* Sc₃CoC₄ contact on BP(001): ML-r2SCAN with HSE06 band edges (remark: this method failed a lab check) n-type Schottky barrier 0.84 eV
* VRh₃ contact on 3C-SiC(110): ML-r2SCAN with HSE06 band edges (remark: this method failed a lab check) n-type Schottky barrier 0.75 eV
* Ta₃Sb contact on GaP(110): ML-r2SCAN with HSE06 band edges (remark: this method failed a lab check) n-type Schottky barrier 1.17 eV
* BeAu on AlGaSb2(110): ML-r2SCAN with HSE06 band edges (remark: this method failed a lab check) n-type Schottky barrier 0.47 eV
* Fe contact on β-Ga₂O₃(001): ML-r2SCAN with HSE06 band edges (remark: this method failed a lab check) n-type Schottky barrier 0.62 eV
* LaGa2 on InP(110): ML-r2SCAN with HSE06 band edges (remark: this method failed a lab check) n-type Schottky barrier 0.17 eV
* ZrW₂ contact on InGaP₂(110): ML-r2SCAN with HSE06 band edges (remark: this method failed a lab check) n-type Schottky barrier 0.73 eV
* RhBi contact on 4H-SiC(000-1): ML-r2SCAN with HSE06 band edges (remark: this method failed a lab check) n-type Schottky barrier 1.27 eV
* YIn₃ contact on c-BN(001): ML-r2SCAN with HSE06 band edges (remark: this method failed a lab check) n-type Schottky barrier 3.18 eV
* Mn₅Si₃ contact on Si(110): ML-r2SCAN with HSE06 band edges (remark: this method failed a lab check) n-type Schottky barrier 0.45 eV
* Sc3Si5 on H-terminated diamond(001): ML-r2SCAN with HSE06 band edges (remark: this method failed a lab check) n-type Schottky barrier 4.68 eV
* La3In on 6H-SiC(0001): ML-r2SCAN with HSE06 band edges (remark: this method failed a lab check) n-type Schottky barrier 0.86 eV
* TiGa₃ contact on Si(100), with B segregated at the interface: ML-r2SCAN with HSE06 band edges (remark: this method failed a lab check) n-type Schottky barrier 0.44 eV
* YH₂ contact on AlGaN₂(10-10): ML-r2SCAN with HSE06 band edges (remark: this method failed a lab check) n-type Schottky barrier 1.56 eV
* W₂B contact on AlGaN₂(0001): ML-r2SCAN with HSE06 band edges (remark: this method failed a lab check) n-type Schottky barrier 1.45 eV
* ScAl3 on CdSe(10-10): ML-r2SCAN with HSE06 band edges (remark: this method failed a lab check) n-type Schottky barrier -0.28 eV
* YNi₃ contact on InP(100): ML-r2SCAN with HSE06 band edges (remark: this method failed a lab check) n-type Schottky barrier 0.05 eV
* TiCu2Al on InAs(001): ML-r2SCAN with HSE06 band edges (remark: this method failed a lab check) n-type Schottky barrier -0.52 eV
* IrSn contact on AlGaN₂(000-1): ML-r2SCAN with HSE06 band edges (remark: this method failed a lab check) n-type Schottky barrier 2.51 eV
* Hf₂Pd contact on InGaP₂(110): ML-r2SCAN with HSE06 band edges (remark: this method failed a lab check) n-type Schottky barrier 0.73 eV
* VPt₃ contact on GaN(000-1): ML-r2SCAN with HSE06 band edges (remark: this method failed a lab check) n-type Schottky barrier 1.34 eV
* ErPt₃ contact on ZnO(0001): ML-r2SCAN with HSE06 band edges (remark: this method failed a lab check; 4f levels left out) n-type Schottky barrier -0.46 eV
* Ta₃Sn contact on AlGaN₂(0001): ML-r2SCAN with HSE06 band edges (remark: this method failed a lab check) n-type Schottky barrier 1.05 eV
* CoSn₂ contact on Ge(110): ML-r2SCAN with HSE06 band edges (remark: this method failed a lab check) n-type Schottky barrier 0.64 eV
* NbPt₂ contact on c-BN(001): ML-r2SCAN with HSE06 band edges (remark: this method failed a lab check) n-type Schottky barrier 3.45 eV
* Hf3Rh5 on c-BN(001): ML-r2SCAN with HSE06 band edges (remark: this method failed a lab check) n-type Schottky barrier 3.38 eV
* TaMoN contact on ZnO(0001): ML-r2SCAN with HSE06 band edges (remark: this method failed a lab check) n-type Schottky barrier -0.62 eV
* MgIn contact on InGaAs₂(001): ML-r2SCAN with HSE06 band edges (remark: this method failed a lab check) n-type Schottky barrier -0.24 eV
* Au₂Ga contact on F-terminated diamond(100): ML-r2SCAN with HSE06 band edges (remark: this method failed a lab check) n-type Schottky barrier 1.55 eV
* ScAu contact on Ge(100): ML-r2SCAN with HSE06 band edges (remark: this method failed a lab check) n-type Schottky barrier 0.25 eV
* ZrNi₃ contact on diamond(100): ML-r2SCAN with HSE06 band edges (remark: this method failed a lab check) n-type Schottky barrier 4.30 eV
* BaSi contact on 3C-SiC(110): ML-r2SCAN with HSE06 band edges (remark: this method failed a lab check) n-type Schottky barrier 0.53 eV